Machine-learning estimates, not calculations

According to ML-r²SCAN+rVV10, tetragonal Zr3GeO8(101) with a tetragonal NbTe4(100) overlayer (remark: this method failed a lab check: work of separation) has a work of separation of 0.6 J/m².
At the ML-r²SCAN+rVV10 level, Fm-3m Ag(110) on R-3m LiRhO2(10-14) (remark: this method failed a lab check: work of separation) shows a work of separation of 1.5 J/m².
At the ML-r²SCAN+rVV10 level, orthorhombic SrNbO3(010) with a monoclinic HfTe3(001) overlayer shows a work of separation of 1.4 J/m².
At the ML-r²SCAN+rVV10 level, CuPd(110) on top of C54-structured TiSi2(001) (remark: this method has passed no lab check, and failed one on pairs that react) shows a work of separation of 3.8 J/m².
At the ML-r²SCAN+rVV10 level, orthorhombic CsO(011) with a rutile IrO2(100) overlayer (remark: this method failed a lab check: work of separation) shows a work of separation of 0.9 J/m².
At the ML-r²SCAN+rVV10 level, orthorhombic InPO4(001) with a CrB-type TaB(001) overlayer (remark: this method failed a lab check: work of separation) shows a work of separation of 2.8 J/m².
At the ML-r²SCAN+rVV10 level, tetragonal YB4(110) with a marcasite-type NiSb2(010) overlayer shows a work of separation of 2.2 J/m².
At the ML-r²SCAN+rVV10 level, orthorhombic BaCeO3(010) with a tetragonal SrGa4(103) overlayer (remark: this method failed a lab check: work of separation) shows a work of separation of 1.1 J/m².